Surrogate-model predictions

Task: estimate the ML-predicted HSE06 result for silver substituting for carbon paired with a copper interstitial in 4H-SiC.
Answer: pair binding energy (Ag_C(-2) + Cu_i(+1) → Ag_C–Cu_i(-1)) 1.84 eV

Q: What does estimated HSE06 give for the nearest-neighbour pair of Ta at a site normally held by Hf and an interstitial Cu atom in HfO2 (space group Pca21) (remark: shallow levels aren't counted)?
A: The location of ε(+1/0) above the valence band edge is 4.69 eV.